Read every value below as a machine-learned estimate of what the stated method would give, not as a calculation or measurement. Some random noise has been added.

If surrogate r²SCAN is used for substitutional carbon at the Si(100) face beneath a layer of TaNi3 (relaxed from COD 1522612) (remark: an idealized interface), the resulting interfacial segregation energy (energy at the preferred interface site, taking the semiconductor interior as zero) is about -0.4 eV.
Applied to arsenic on a host lattice site sitting between the Pt (fcc) film and the SiGe(100) surface (remark: an idealized interface), surrogate r²SCAN gives the segregation energy (minimum dopant energy over interface sites minus its energy within the semiconductor) as -0.9 eV.
Our surrogate r²SCAN estimate of the segregation energy per dopant atom for an extra aluminum atom between lattice sites at the junction of V5Si3 and Ge(100) (remark: an idealized interface) is -3.0 eV.
The surrogate r²SCAN value of the best-site segregation energy (interface minus semiconductor interior) for an interface between TaSi2 and Ge(110) containing substitutional nitrogen on the Ge site (remark: an idealized interface) is -2.2 eV.
For a single beryllium atom replacing Si at the buried interface of Pt3Si-covered SiGe(110) (remark: an idealized interface), the surrogate r²SCAN bulk-to-interface transfer energy (dopant energy at the best interface site minus that in the semiconductor) is -1.1 eV.
